Machine-learning estimates, not calculations

Calculations on an Ir2Si(001)/CdBr2(0001) [4H polytype] junction with estimated r2SCAN+rVV10 (remark: this method failed a lab check: work of separation) yield a work of separation of 0.42 J/m^2.

Calculations on a TiC(100)/TiB(001) junction with estimated r2SCAN+rVV10 yield a work of separation of 4.92 J/m^2.

With estimated r2SCAN+rVV10, we obtain for Cu(001) on CaWO4(112) (scheelite structure) (remark: this method failed a lab check: a work of adhesion's change between two substrates) a work of separation of 0.78 J/m^2.

Calculations on a Cs2O(0001)/Mg2Sn(111) junction with estimated r2SCAN+rVV10 yield a work of separation of 0.23 J/m^2.

Calculations on a Hf5Te4(100)/TaN(10-11) [P-6m2] junction with estimated r2SCAN+rVV10 yield a work of separation of 1.52 J/m^2.

With estimated r2SCAN+rVV10, we obtain for R-3 Mo3Te4(11-20) on I4/mmm In(001) a work of separation of 0.99 J/m^2.

Calculations on a Mo(110)/IrSb3(110) junction with estimated r2SCAN+rVV10 (remark: this method failed a lab check: work of separation) yield a work of separation of 2.91 J/m^2.

With estimated r2SCAN+rVV10, we obtain for Fm-3m Co2FeAl(110) on C2/m Pt3Si(10-1) a work of separation of 3.79 J/m^2.

Calculations on a MoP(10-10)/BaSe3(001) junction with estimated r2SCAN+rVV10 (remark: this method failed a lab check: work of separation) yield a work of separation of 1 J/m^2.

With estimated r2SCAN+rVV10, we obtain for P63/mmc Ta2AlC(0001) on P63/mmc Ru(10-11) a work of separation of 6.56 J/m^2.

With estimated r2SCAN+rVV10, we obtain for a Mo2N(001)/MgSe(100) junction (remark: this method failed a lab check: work of separation) a work of separation of 1.17 J/m^2.

Calculations on a Ta2GaC(0001)/Cr3C2(001) junction with estimated r2SCAN+rVV10 yield a work of separation of 5.34 J/m^2.

Calculations on a Ni3Si(111)/YPd3(111) junction with estimated r2SCAN+rVV10 yield a work of separation of 3.39 J/m^2.

Calculations on a ScSe(100)/WO3(001) junction with estimated r2SCAN+rVV10 (remark: this method failed a lab check: work of separation) yield a work of separation of 1.35 J/m^2.

With estimated r2SCAN+rVV10, we obtain for an Y5Ge3(10-10)/Pt(111) junction a work of separation of 4.4 J/m^2.

With estimated r2SCAN+rVV10, we obtain for a ScNi2(111)/BaAg5(0001) junction a work of separation of 2.62 J/m^2.

Calculations on a Co2AlSi2(0001)/Bi2Ti4O11(201) junction with estimated r2SCAN+rVV10 (remark: this method failed a lab check: work of separation) yield a work of separation of 1.14 J/m^2.

Calculations on a TaB2(0001)/BaCO3(001) junction with estimated r2SCAN+rVV10 (remark: this method failed a lab check: work of separation) yield a work of separation of 0.38 J/m^2.

With estimated r2SCAN+rVV10, we obtain for a Fe3O4(100)/cubic CdSe(110) junction (remark: this method failed a lab check: work of separation) a work of separation of 0.69 J/m^2.

Calculations on P6/mmm LaZn5(0001) on I-42m V3S(101) with estimated r2SCAN+rVV10 yield a work of separation of 2.9 J/m^2.

Calculations on an Ag2MoO4(111)/hexagonal BN(0001) junction with estimated r2SCAN+rVV10 yield a work of separation of 0.37 J/m^2.

With estimated r2SCAN+rVV10, we obtain for Cmcm YGe(111) on Fm-3m Na2Se(110) (remark: this method failed a lab check: work of separation) a work of separation of 0.93 J/m^2.

With estimated r2SCAN+rVV10, we obtain for a ZrGe2(021)/KF(100) junction (remark: this method failed a lab check: work of separation) a work of separation of 0.3 J/m^2.

With estimated r2SCAN+rVV10, we obtain for an AlB2-type YSi2(10-11)/Sr3SnO(100) junction a work of separation of 1.29 J/m^2.